Rough figures, taken from calculations and perturbed at random.

When Fe3Si on CdSe(0001) (remark: this method failed a lab check: a barrier's change between two contacts on one III–V crystal; this method failed a lab check: a barrier's change between two nitrides or other such compounds on Si or Ge) is treated with approximate r2SCAN with HSE06 band edges, the φBn is -0.20 eV.
If approximate r2SCAN with HSE06 band edges is used for the ScB2/In2AsP (110) interface (remark: this method failed its lab check), the resulting φBn is 0.38 eV.
The table lists the approximate r2SCAN with HSE06 band edges φBn for the Nb5Si3/Si (100) interface, with segregated Ge (remark: this method failed its lab check) as about 0.15 eV.
At the approximate r2SCAN+rVV10 with HSE06 band edges level, the φBn for Rh (001) in contact with β-gallia-structured Ga2O3 (100) is about 0.4 eV.
Checked the approximate r2SCAN+rVV10 with HSE06 band edges φBn for P63/mmc Hf(10-10) on I4/m CsAgO(100) (remark: this method failed a lab check: a barrier's change between two metals on one substrate) and got 1.2 eV.
